Surrogate-model predictions for known or invented materials (not calculations)

When Al1 As3 Li4 Zn1 in Cm (temperature: 300) is calculated with ML-r2SCAN, the isotopically pure average lattice thermal conductivity at 300 K (r2SCAN, BTE) is 2.61 W m-1 K-1.
We ran ML-r2SCAN on Ba1 Ca2 O4 Zn1 in P1 (temperature: 300) and found that its isotopically pure average lattice thermal conductivity at 300 K (r2SCAN, BTE) is 2.02 W m-1 K-1.
When Hg2CdCoS4 in Pmm2 is calculated with ML-r2SCAN+rVV10, the isotopically pure average lattice thermal conductivity at 300 K (r2SCAN, BTE) is 1.00 W m-1 K-1.
When CaMgCdPbF8 in Pm (at 300 K) is calculated with ML-r2SCAN, the κ_lat without phonon-isotope scattering is 1.34 W m-1 K-1.
When Ba1 Mg2 P2 in P3221 (temperature: 300) is calculated with ML-r2SCAN, the isotopically pure average lattice thermal conductivity at 300 K (r2SCAN, BTE) is 4.1 W m-1 K-1.
We ran ML-r2SCAN+rVV10 on Ge2TeSe in R3m (at 300 K) and found that its κ_lat without phonon-isotope scattering is 2.71 W m-1 K-1.
When K3 O3 P1 S1 in R3c (temp. 300 K) is calculated with ML-r2SCAN, the κ_lat without phonon-isotope scattering is 0.67 W m-1 K-1.
When Ba3 O15 Sn4 Tm4 in Pm (temp. 300 K) is calculated with ML-r2SCAN, the κ_lat without phonon-isotope scattering is 2.28 W m-1 K-1.
We ran ML-r2SCAN+rVV10 on Cs1 Na1 O1 in I4/mmm (temp. 300 K) and found that its κ_lat without phonon-isotope scattering is 1.78 W m-1 K-1.
We ran ML-r2SCAN on Ge1 O4 Ru1 in I41/acd (temperature: 300) and found that its isotopically pure average lattice thermal conductivity at 300 K (r2SCAN, BTE) is 32.0 W m-1 K-1.
When Cl1 O2 Sc1 Se1 in Pmmn (temp. 300 K) is calculated with ML-r2SCAN+rVV10, the κ_lat without phonon-isotope scattering is 4.0 W m-1 K-1.
We ran ML-r2SCAN on B4 H1 Li2 N5 in Pnma (temp. 300 K) and found that its κ_lat without phonon-isotope scattering is 13.0 W m-1 K-1.
When Cl2 Zr1 in R3m is calculated with ML-r2SCAN+rVV10, the isotopically pure average lattice thermal conductivity at 300 K (r2SCAN, BTE) is 28.5 W m-1 K-1.
When Cs1 Cu1 Gd2 S3 Te1 in Cmcm (temp. 300 K) is calculated with ML-r2SCAN+rVV10, the κ_lat without phonon-isotope scattering is 2.37 W m-1 K-1.
When Ba2 Mg1 S5 Zr1 in Cmc21 (temp. 300 K) is calculated with ML-r2SCAN+rVV10, the κ_lat without phonon-isotope scattering is 1.67 W m-1 K-1.
We ran ML-r2SCAN on Ag3 Hf1 Na1 Te4 in P-43m (temp. 300 K) and found that its κ_lat without phonon-isotope scattering is 0.77 W m-1 K-1.